1. Mg₇MnSb₂₄ (space group Pm3̄m, no. 221): ML-DFT (r2SCAN) bulk modulus 45.3 GPa
2. Li₂Sr₂Si₅O₁₃ (space group P1̄, no. 2): ML-DFT (r2SCAN) bulk modulus 67 GPa
3. La₆CuZn (space group I4/mmm, no. 139): ML-DFT (r2SCAN) bulk modulus 32.0 GPa
4. Cs₁₆Co₁₂NiAs₄Pd₃Pt₄ (space group P1, no. 1): ML-DFT (r2SCAN) bulk modulus 21.5 GPa
5. CuCdGaS3 (space group C2221): ML-r2SCAN+rVV10 bulk modulus 79 GPa
6. NbNi₉Zn₂ (space group I4/mmm, no. 139): ML-DFT (r2SCAN) bulk modulus 205 GPa
7. Mg₃HgTe₈ (space group R3̄, no. 148): ML-r2SCAN+rVV10 bulk modulus 43.8 GPa
8. Ca₈ZrTi₇Te₈O₄₈ (space group P312, no. 149): ML-DFT (r2SCAN) bulk modulus 111 GPa
9. Zr13Cu2 (space group P-1): ML-DFT (r2SCAN) bulk modulus 95 GPa
10. Cr₄Al (space group I4/m, no. 87): ML-DFT (r2SCAN) bulk modulus 113 GPa
11. La₂BiAs₂S (space group P2₁/m, no. 11): ML-DFT (r2SCAN) bulk modulus 64 GPa
12. Ca₄MgV₅Se₇O₃ (space group Immm, no. 71): ML-r2SCAN+U bulk modulus 81 GPa